Machine-learned estimates follow: all values approximate what the named method would give, and none is a calculation or measurement. Some random noise has been added.

Estimated pair binding strength (energy by which the neutral pair lies below its separate neutral constituents) for a pair of adjacent defects in Si comprising interstitial Sc and a substitutional Cr atom (ML-predicted HSE06): about 2.12 eV.
Within ML-predicted HSE06, the attachment energy (one extra neutral interstitial joining a neutral cluster, positive if bound) for a vacancy whose nearest neighbours include one B in Si (Fd-3m) after capturing one Fe atom in an interstitial position comes to 3.9 eV.
[ML-predicted HSE06] The pair binding energy (energy of the isolated neutral defects minus that of the neutral pair) for a defect pair in Ge (Fd-3m) with an interstitial F atom next to a single Cu interstitial is about 0.69 eV.
According to ML-predicted HSE06, the pairing energy (isolated neutral defects minus neutral pair, positive if bound) for a pair of adjacent defects in germanium comprising Hf at an interstitial site and Ag occupying one Ge site equals about 2.3 eV.
For a system consisting of the 1NN complex of a single Sc interstitial with substitutional Pt in Si, the ML-predicted HSE06 pair binding energy (energy of the isolated neutral defects minus that of the neutral pair) is about 2.08 eV.
The ML-predicted HSE06 complex binding energy (sum of the two neutral formation energies minus that of the neutral pair) for Cd substituting for Si as a nearest neighbour of Se occupying one Si site in Si is 2.7 eV.
When a single BBe2V defect in Ge (Fd-3m) (remark: all defects neutral) is treated with ML-predicted HSE06, the total binding energy is 1.47 eV.
Note that the ML-predicted HSE06 pair stabilization energy (energy saved by combining two neutral defects into a neutral complex) for a defect pair in Si (Fd-3m) with the H interstitial next to Sr substituting for Si is 2.1 eV.
Modelling the nearest-neighbour configuration of one Ga atom in place of a host Si atom and Ga on the Si sublattice in SiGe (F-43m) with ML-predicted HSE06, one finds that the pair binding strength (energy by which the neutral pair lies below its separate neutral constituents) is about 0.9 eV.
The entry for the nearest-neighbour configuration of Bi on a host lattice site and one Co atom in an interstitial position in germanium records the ML-predicted HSE06 defect binding energy (pair and separate parts all uncharged, positive means bound) as about 0.3 eV.
Turning to the nearest-neighbour configuration of Be on the Ge sublattice and a single Li atom replacing Ge in SiGe, ordered as zinc blende (the real alloy is random), the ML-predicted HSE06 pair stabilization energy (energy saved by combining two neutral defects into a neutral complex) amounts to 0.8 eV.
